Estimates, from a fitted model

ML-estimated band gap [eV]
Cs2AgBiBr5.41I0.59, 2.2
Tl2HoP1.25As0.75S7, 2.3
Ge1 N1 Na1, 2.1
Mg3 O50 V8, 2.2
In0.08Ge0.92Ru, 0.37
potassium cesium silver sulfide K0.1Cs0.9AgS, 2.1
iridium rhodium selenide Ir0.5695Rh0.1005Se2, 0.63
lithium gallium aluminum telluride LiGa0.06Al0.94Te2, 2.8
lithium silver indium selenide Li0.66Ag0.34InSe2, 1.8
Ca3Cs4S2O11 [C2/c], 6.0
Ag1 Ge3 Se8 Yb1, 1.5
Zn0.66Cd0.44Sn0.8Ge0.2Au1.85S4.1, 1.7
Ge4 P4 Zn1, 1.4
potassium scandium telluride KScTe2, 1.7
rubidium praseodymium selenide RbPrSe3, 1.7
cesium barium oxide Cs2Ba3O4 [C2/c], 3.3
Cu0.98Ag0.02Mg2InSe4, 1.8
Gd0.9Pr0.1TiClO3, 3.6
Gd3YO6, 5.4
tin lead selenide Sn0.57Pb0.43Se, 0.21
Ga3 O14 P1 Pb3 Si2, 4.2
Sn2SbS1.63Se0.37I3 [Cmcm], 1.5
CrGeSe3, 1.0
Bi0.06Ge0.94Se, 1.0
sodium lanthanum antimonide Na3LaSb2, 0.76
Gd1 N2 Na3 O6 [P2_1/c], 3.3
Ge0.25Si0.75O2 [C2/c], 7.2
Ti1.3V2FeMo0.7O10 [P2_1/c], 1.3
lithium vanadium fluoride LiV3F16, 3.8
Sr3GaSb1.2As1.8, 0.8
calcium gallium lead oxide Ca2Ga2Pb2O9, 2.7
Cd0.422La0.413S0.97Te0.03, 2.5